Surrogate-model predictions

compound & space group & case & functional & remark & result \\
\hline
monoclinic HfO2 & - & 1NN complex of interstitial Fe with Ta substituting for Hf & ML-HSE06 & shallow levels aren't counted & +4/+3 thermodynamic level (from VBM) 1.53 eV \\
4H-SiC & - & Si-site vanadium neighboring C-site Se & estimated HSE06 & shallow levels aren't counted & (2+/+) double donor level above the valence band 0.96 eV \\
monoclinic ZrO2 & P21/c & Ge on the Zr sublattice paired with Zr substituting for O at nearest-neighbour distance & ML-predicted HSE06 & shallow levels aren't counted & 0/-1 level relative to the VBM 4.08 eV \\
HfZrO4 & Pc & substitutional Sb on the Hf site paired with one As atom in place of a host Zr atom at nearest-neighbour distance, an ordered alloy & ML-predicted HSE06 & shallow levels aren't counted & transition level above valence band (0/-2) 4.02 eV \\
rutile SnO2 & - & nearest-neighbour configuration of a single Sb atom replacing Sn and one C atom in place of a host O atom & ML-estimated HSE06 & - & binding energy (positive if they attract) (C_O(+2) + Sb_Sn(+1) → C_O–Sb_Sn(+3)) -0.41 eV \\
quartz (SiO2) & P3221 & Si vacancy beside substitutional P on the O sublattice & ML-HSE06 & - & binding energy, neutral complex from neutral partners 7.64 eV \\
wurtzite GaN & - & complex of Mn on the Ga sublattice and Sb at a site normally held by Ga at nearest-neighbour separation & ML-HSE06 & shallow levels aren't counted & thermodynamic +2/+1 level above the valence band 0.82 eV \\
wurtzite BeO & - & F_O-Zn_Be pair & ML-predicted HSE06 & shallow levels aren't counted & charge transition level (+2/+1) below the conduction band minimum 9.23 eV \\